Estimates, from a fitted model

Columns: ML-estimated melting point T_m [K]; ML-estimated enthalpy of formation [eV/atom]; ML-estimated thermal conductivity [W/(m K)]
Cd2ZnAs2 1026, -0.18, 1.41
Bi2PbI8 652, -0.43, 0.344
CoPbF6 858, -2.13, 2.02
Rb6Zn6Hg2S11 1198, -1.07, 0.71
CaCdGeS4 1218, -1.11, 1.26
GaAsSeO3 943, -1.41, 2.26
Cu0.4Mn0.6 1273, 0.00, 28.0
SiRh2S5 1417, -0.66, 5.7